Surrogate-model predictions

| Compound | Symmetry | Case | Functional | Remark | Result |
|---|---|---|---|---|---|
| β-Si3N4 | - | magnesium in place of one silicon atom next to niobium substituting for silicon | surrogate HSE06 | shallow levels aren't counted | transition level above valence band (-2/-3) 5.32 eV |
| hafnon (HfSiO4) | - | magnesium on the hafnium site next to zirconium on the hafnium site | ML-predicted HSE06 | shallow levels aren't counted | location of ε(-1/-2) above the valence band edge 1 eV |
| CuAu-type InGaAs2 | - | Ge on Ga's site next to Na on Ga's site, an ordered alloy | ML-HSE06 | shallow levels aren't counted | (0/-1) level measured from the valence band maximum 0.01 eV |
| HfZrO4 | Pc | nearest-neighbour configuration of a single Zn atom replacing Hf and La at a site normally held by Hf, an ordered alloy | surrogate HSE06 | shallow levels aren't counted | E(-1/-3) − E_VBM 1.6 eV |
| bulk hexagonal BN | - | In occupying one B site and the Zr-on-B substitution on neighbouring sites | ML-predicted HSE06 | shallow levels aren't counted | -1/-2 thermodynamic level (from VBM) 5.41 eV |
| InGaZnO4 | P2/m | As_Ga-Mg_Zn pair, an ordered alloy | estimated HSE06 | shallow levels aren't counted | transition level above valence band (+2/0) 2.69 eV |
| zinc-blende ZnS | - | nearest-neighbour configuration of an extra Cr atom between lattice sites and Li at an interstitial site | ML-estimated HSE06 | shallow levels aren't counted | transition level above valence band (+3/+2) 0.53 eV |
| α-quartz GeO2 | P3121 | 1NN complex of the Li-on-Ge substitution with O occupying one Ge site | estimated HSE06 | shallow levels aren't counted | -2/-3 level, VBM-referenced 3.96 eV |
| zinc-blende BAs | - | complex of F substituting for As and S at a site normally held by As at nearest-neighbour separation | ML-predicted HSE06 | shallow levels aren't counted | ε(+2/+1) referenced to the valence band edge 0.2 eV |
| cubic Y2O3 | - | C_Y-Fe_i complex | ML-HSE06 | shallow levels aren't counted | thermodynamic charge transition level (+1/0) from the valence band 3.75 eV |
| bixbyite In2O3 | - | O at an interstitial site paired with a vacant In site at nearest-neighbour distance | ML-HSE06 | shallow levels aren't counted | E(-1/-3) − E_VBM 2.53 eV |
| bulk 2H-WSe2 | - | single Cl atom replacing Se immediately neighbouring a single Mn interstitial | surrogate HSE06 | shallow levels aren't counted | position of the +2/+1 level above the VBM 0.76 eV |
| 2H-WS2 | - | N at a site normally held by S and Be occupying one W site side by side | estimated HSE06 | shallow levels aren't counted | position of the -2/-3 level above the VBM 1.21 eV |
| monoclinic HfO2 | P21/c | Br on O's site next to C on O's site | ML-predicted HSE06 | shallow levels aren't counted | position of the +2/+1 level above the VBM 2.66 eV |
| zinc-blende GaSb | F-43m | one Cl atom in place of a host Sb atom in the first coordination shell of Mn on the Ga sublattice | ML-HSE06 | shallow levels aren't counted | ε(0/-1) referenced to the valence band edge 0.69 eV |
| low quartz (SiO2) | - | nearest-neighbor pair of an extra, interstitial N atom and Ca replacing a Si atom | ML-HSE06 | shallow levels aren't counted | transition level above valence band (-1/-2) 5.49 eV |